Estimates for ideal, clean interfaces

Formula	Functional	Remark	Work of separation [J/m²]
cubic gallium antimonide (100) covered by tetragonal V₈N(100)	ML-estimated r2SCAN+rVV10	this method failed a lab check: work of separation	3.13
cubic silver oxide (110) covered by rhombohedral silver indium oxide (011̄2)	ML-estimated r2SCAN+rVV10	-	1.38
Pm-3n W(111) on Fm-3m YH2(111)	ML-estimated r2SCAN+rVV10	-	3.17
cubic titanium carbide (100) covered by rhombohedral nickel subsulfide (101̄1)	ML-estimated r2SCAN+rVV10	-	1.44
rhombohedral nickel subsulfide (101̄1) covered by tetragonal dinickel boride (101)	ML-estimated r2SCAN+rVV10	-	2.8
CsCl-type NdCd(100) covered by tetragonal SrGa₄(112)	ML-estimated r2SCAN+rVV10	-	1.96
Fm-3m Au(110) on Fddd Ag2SeO4(011)	ML-estimated r2SCAN+rVV10	this method failed a lab check: work of separation	1.22
interface between calcium(111) and magnesium carbonate (101̄4)	ML-estimated r2SCAN+rVV10	this method failed a lab check: a work of adhesion's change between two substrates	0.59
P4/mbm Mo3B2(110) on Fm-3m ScSb(100)	ML-estimated r2SCAN+rVV10	-	2.64
monoclinic Ir₄Si₅(001) covered by hexagonal aluminum diboride (0001)	ML-estimated r2SCAN+rVV10	-	3.24
P63/mmc Co(10-11) on Fm-3m BaS(100)	ML-estimated r2SCAN+rVV10	this method failed a lab check: work of separation	1.27
hexagonal ruthenium(101̄0) covered by orthorhombic CaAg(010)	ML-estimated r2SCAN+rVV10	-	2.69
interface between antimony(0001) and yttrium diboride (101̄1)	ML-estimated r2SCAN+rVV10	this method has passed no lab check, and failed one on pairs that react	1.2
tetragonal Nb₄O₅(201) covered by cubic Co₂MnSi(111)	ML-estimated r2SCAN+rVV10	-	2.8
cubic LuPd(100) covered by orthorhombic Nb₂B₃(010)	ML-estimated r2SCAN+rVV10	-	3.43
cubic lithium bromide (110) covered by cubic Ba₃SnO(110)	ML-estimated r2SCAN+rVV10	this method failed a lab check: work of separation	0.43
hexagonal nickel antimonide (101̄0) covered by hexagonal Sc₅Si₃(0001)	ML-estimated r2SCAN+rVV10	-	2.34
bcc potassium(100) covered by antifluorite diiridium phosphide (100)	ML-estimated r2SCAN+rVV10	-	1.64
orthorhombic platinum silicide (011) covered by hexagonal titanium diboride (101̄1)	ML-estimated r2SCAN+rVV10	-	2.72
cubic LaPt₂(100) covered by hexagonal Hf₃Al₃C₅(0001)	ML-estimated r2SCAN+rVV10	-	3.18
trigonal CaMg₂Sb₂(0001) covered by rock-salt lithium iodide (110)	ML-estimated r2SCAN+rVV10	-	0.39
trigonal SrGeTeO₆(0001) covered by hexagonal tungsten carbide (112̄0)	ML-estimated r2SCAN+rVV10	this method failed a lab check: work of separation	0.97
orthorhombic silver copper sulfide (001) covered by monoclinic magnesium metavanadate (001)	ML-estimated r2SCAN+rVV10	-	0.62
rock-salt lanthanum bismuthide (100) covered by orthorhombic vanadium monoboride (010)	ML-estimated r2SCAN+rVV10	-	2.13
hexagonal niobium gallium carbide (0001) covered by L12 ThRh₃(100)	ML-estimated r2SCAN+rVV10	-	5.62
fcc copper(111) covered by L10 NbIr(110)	ML-estimated r2SCAN+rVV10	-	3.88
P63/mmc PtSb(10-10) on P6/mmm YSi2(10-11)	ML-estimated r2SCAN+rVV10	-	1.3
cubic ceria(110) covered by cubic LaMg(110)	ML-estimated r2SCAN+rVV10	this method failed a lab check: work of separation	2.88
Na(110) on B-ended ScB2(0001) (aluminium diboride structure)	ML-estimated r2SCAN+rVV10	this method has passed no lab check, and failed one on pairs that react	2.29
α-V₃S(110) covered by cubic ScPt(111)	ML-estimated r2SCAN+rVV10	-	2.66
cubic gallium arsenide (110) covered by β-PbF₂(111)	ML-estimated r2SCAN+rVV10	-	0.61
cubic lanthanum nitride (100) covered by tetragonal tin(IV) fluoride (001)	ML-estimated r2SCAN+rVV10	-	1.07